In place of calculations or measurements, all entries below give a machine-learned model's estimate of what the named method would yield. Some random noise has been added.

If ML-HSE06 is used for germanium containing a single S interstitial attached to a single P4V defect, the resulting interstitial binding energy (relative to the existing neutral cluster and a distant neutral interstitial, positive if bound) is 1.9 eV.
According to ML-HSE06, the interstitial binding energy (relative to the existing neutral cluster and a distant neutral interstitial, positive if bound) for a single N interstitial trapped by the Te4V complex in silicon equals 1.1 eV.
Based on ML-r2SCAN+rVV10, the work of separation for the Co(0001)/Ti-ended PbTiO3(100) (tetragonal perovskite structure) stack with 3.1 atoms/nm² of Ti between the layers (remark: this method failed a lab check: a work of adhesion's change between two substrates) is estimated at about 2.3 J/m².
The binding energy (drop in energy from two distant neutral defects to one neutral pair) that ML-HSE06 assigns to substitutional H on the N site and Bi on the N sublattice side by side in bulk hexagonal BN is 3.4 eV.
